Compound  Symmetry  Case  Theory  Remark  Result
In0.3125Ga0.6875As0.375Sb0.625/AlAs0.5P0.5 on In0.375Al0.625As(001)  -  -  ML-HSE06 + SOC  this method failed a lab check  conduction band offset ΔE_c (positive if lower in the first layer) -0.08 eV
wurtz-stannite Ag2CdGeS4  -  (010) surface, from the bulk band edges  ML-HSE06 hybrid DFT  -  E_vac − E_VBM 6.09 eV
Ta2Cr7FeRh6  Pm-3m  -  ML-r2SCAN meta-GGA  -  plasma energy 3.23 eV
Sr2Pd3NSn4  P-4m2  -  ML-r2SCAN meta-GGA  -  plasma energy 4.20 eV
MgBa2Sr2GaS4  I-4  neutral S vacancy, S-rich limit  ML-r2SCAN meta-GGA  -  formation enthalpy 4.88 eV
GeSeS  P-3m1  (01-14) surface  ML-r2SCAN meta-GGA  -  E_vac − E_VBM 5.88 eV
NaBNiMoO6  P21/m  (110) surface, from the bulk band edges  ML-HSE06 hybrid DFT  -  E_vac − E_VBM 8.05 eV
Be3MgPo4  P3m1  (11-20) surface  ML-r2SCAN+rVV10  -  E_vac − E_VBM 5.05 eV
melt-quenched amorphous Si22.7Y9.9Al2.8O64.5  -  -  an ML model of a learned potential  -  density 3.10 g/cm3
CdCo3S4  P-43m  -  ML-r2SCAN meta-GGA  -  ε_∞ (r2SCAN) 7.31
SrMo2(PO4)3  P-1  -  ML-HSE06 hybrid DFT  -  ε_inf 3.28
Zn2GaAsS2  Cmc2_1  -  ML-r2SCAN+rVV10  -  G 38.3 GPa
cadmium scandium telluride (CdSc2Te4)  Fd-3m  -  ML-HSE06 hybrid DFT  -  ε_inf 8.8
magnesium tungsten zirconium oxide (Mg2WZrO6)  P2_1/c  -  ML-r2SCAN+U  -  conduction-band effective mass 2.38 m₀
Li22HfGe6S25  Cmme  -  ML-r2SCAN meta-GGA  -  conduction-band effective mass 1.72 m₀
bismuth magnesium sulfide (Bi2MgS6)  P4_2/mnm  Mg self-interstitial  ML-r2SCAN with HSE06 band edges  further charges may be stable  (+1/0) donor level above the valence band 0.73 eV
Ag(111)/Ti-terminated TiB2(0001)  -  -  ML-r2SCAN+rVV10  this method failed a lab check  reversible work per unit area to separate the interface into two free surfaces 3.38 J/m^2
amorphous Zr64Zn19Si10Al7 oxynitride with 13% N  -  -  ML-r2SCAN with HSE06's shift  a learned potential made the glass; this method failed a lab check  predicted E_Tauc 4.07 eV
zinc nickel platinum carbide (ZnNi3PtC2)  Pm-3m  -  ML-r2SCAN, quasi-harmonic to first order  -  direction-averaged linear expansion coefficient α_L(300 K) computed with the r2SCAN functional 10.1 ppm/°C
ScZn12 on GaN(000-1)  -  -  ML-r2SCAN with HSE06 band edges  this method failed a lab check  Schottky barrier Φ_n 1.19 eV
Be4BAsPN7  P63  at 300 K  ML-r2SCAN+rVV10  -  lattice thermal conductivity κ_pure of isotopically pure material 94 W/m·K
KNa7Ti2Se8  R-3m  -  ML-r2SCAN meta-GGA  -  enthalpy of formation -1.32 eV per atom
KCaBO3  C2/c  -  ML-HSE06 hybrid DFT  -  enthalpy of formation -2.62 eV per atom
BaZnTi2N4  P4/nmm  -  ML-r2SCAN+rVV10  -  conduction-band effective mass 0.55 m₀
Cmc21 SrBi2Ta2O9(100) on F-43m ZnSe(100), fit 2  -  -  ML-r2SCAN+rVV10  this method failed a lab check  work per unit area to separate the interface into two free surfaces 1.26 J/m^2
CoAl(110)/ZnAl2O4(001)  -  -  ML-r2SCAN+rVV10 with HSE06 band edges  -  Schottky barrier Φ_n 2.46 eV
terbium lutetium oxide (Tb7LuO12)  I2_12_12_1  -  ML-r2SCAN and HSE06  -  ε_inf 3.61
potassium titanium oxide (KTi8O16)  R-3m  (01-18) surface  ML-r2SCAN meta-GGA  -  work function Φ 3.75 eV
TaTe2  P63/mmc  Ta and Te on each other's sites, charge: 0  ML-r2SCAN+rVV10  -  formation energy of a close antisite pair 5.19 eV
Al3Sc(111)/C-terminated WC(0001)  -  -  ML-r2SCAN+rVV10  this method failed a lab check  reversible work per unit area to separate the interface into two free surfaces 5.41 J/m^2
intermetallic IrAu4Zn5  P4/mmm  (211) surface  ML-r2SCAN meta-GGA  -  work function Φ 4.67 eV
Cu3Au(111)–ML ZrS3 interface  -  -  ML-r2SCAN+rVV10 with HSE06 band edges  this method failed a lab check  Schottky barrier Φ_n 0.12 eV